| Crystal | Space group | Functional | Modulus of elasticity in shear [GPa] |
|---|---|---|---|
| Ir₂La₃Mg₃Zn₂ | Pbam, orthorhombic | ML-DFT-r2SCAN | 26.4 |
| RbSnTe3 | P-1 | ML-r²SCAN+rVV10 | 6.6 |
| alpha-O₈W₂Zr | - | ML-DFT-r2SCAN | 30.5 |
| Ni2Pd3 | C2/c | ML-DFT-r2SCAN | 60 |
| Ir₂Sn₃V₃ | P-62m, hexagonal | ML-DFT-r2SCAN | 75 |
| WPt2Ge3 | Pmc21 | ML-DFT-PBEsol | 80 |
| NbOsTe₄ | Pmn2₁, orthorhombic | ML-DFT-r2SCAN | 17.5 |
| Ba3InAs3 | Pnma | ML-r²SCAN+rVV10 | 20.4 |
| Li2Ti12Fe6Ni9Ir3 | Pnma | ML-DFT-r2SCAN | 69 |
| Rh₅Ta₅ZnZr₃ | P4/mmm, tetragonal | ML-DFT-r2SCAN | 59 |
| Zn2Ti3Se2O6 | P4332 | ML-r²SCAN+rVV10 | 46.7 |
| GaLu₃Se₂ | Immm, orthorhombic | ML-r²SCAN+rVV10 | 53 |